Estimates, from a fitted model

# ML-estimated bandgap [eV]; ML-estimated energy of formation [eV/atom]; ML-estimated static dielectric constant
Sn₀.₄₆Ge₀.₅₄S | 1.37 -0.46 25.1
Ag₀.₆₅Bi₀.₄₅I₁.₉₈F₀.₀₂ | 1.58 -0.37 14.7
CuSbTlS₀.₄₃Te₂.₅₇ | 0.51 -0.20 34.3
Cu₃LiGeS₄ | 2.23 -0.59 8.9
F | 6.13 -0.22 2.82
GdCl₂.₉₅Br₀.₀₅ | 5.55 -2.60 8.9
Ba₄SeBr₆ | 4.64 -2.53 9.4
ScSmS₃ | 1.98 -2.29 21.4